Output of a DFT surrogate for possibly hypothetical materials:

When rhombohedral MnTh₃O₈ (space group #166) is calculated with ML-r2SCAN and HSE06, the sum of IR intensities is 13864 km/mol.
We ran ML-r2SCAN+U and HSE06 on Ti4O3(AsO4)2 (space group P-1) and found that its sum of IR intensities is 27103 km/mol.
We ran ML-r2SCAN and PBEsol+U on FeSr3S4 (space group Immm) and found that its sum of IR intensities is 2606 km/mol.
We ran ML-r2SCAN+U on Sc2Ni2O5 (space group P42/m) and found that its sum of IR intensities is 7149 km/mol.